# Neural-network predictions for real and hypothetical materials (not first-principles results)

## BaPtCl5 (C2/c)
ML-r²SCAN+rVV10 shifted to the HSE06 gap results
n∞: 2.75

## rhombohedral Ba4TeSe3 (R-3m, No. 166)
ML-r²SCAN+rVV10 shifted to the HSE06 gap results
n∞: 2.23

## La2AlPO6 (P21/c)
ML-r²SCAN+U shifted to the HSE06 gap results
n∞: 2.08

## BaCoO3 (C2/m)
ML-r²SCAN shifted to the HSE06 gap results
n∞: 2.37